# Values estimated by a neural network (not simulated directly)

According to ML-r2SCAN+SOC, monoclinic AgWO2(PO4) (space group P2_1/c) has a CB spin-splitting coefficient α of 0.000 eV Å. According to ML-r2SCAN+SOC, monoclinic NiCaGeO4 (space group P2_1/m) has a CB spin-splitting coefficient α of 0.000 eV Å. At the ML-r2SCAN+SOC level, monoclinic BaScTaO5 (space group C2/c) shows a CB spin-splitting coefficient α of 0.000 eV Å. At the ML-r2SCAN+SOC level, CsGa5O8 (space group P21/c) shows a CB spin-splitting coefficient α of 0.000 eV Å. According to ML-r2SCAN+SOC, orthorhombic SrBaHgP2 (space group Cmc2_1) has a CB spin-splitting coefficient α of 0.183 eV Å. At the ML-r2SCAN+SOC level, RbGeF3 (space group P-1) shows a CB spin-splitting coefficient α of 0.000 eV Å. At the ML-r2SCAN+SOC level, triclinic C17H11NO4 (space group P-1) shows a CB spin-splitting coefficient α of 0.000 eV Å. At the ML-r2SCAN+SOC level, Li3Bi2ScTe6 (space group C2/m) shows a CB spin-splitting coefficient α of 0.000 eV Å. At the ML-r2SCAN+SOC level, rhombohedral EuSn3I8 (space group R-3m) shows a CB spin-splitting coefficient α of 0.000 eV Å. At the ML-r2SCAN+SOC level, tetragonal In2WN4 (space group P4_122) shows a CB spin-splitting coefficient α of 0.107 eV Å. According to ML-r2SCAN+SOC, Sc14Se6S15 (space group P21/m) has a CB spin-splitting coefficient α of 0.000 eV Å. According to ML-r2SCAN+SOC, YBi(AsO4)2 (space group I-4m2) has a CB spin-splitting coefficient α of 0.775 eV Å.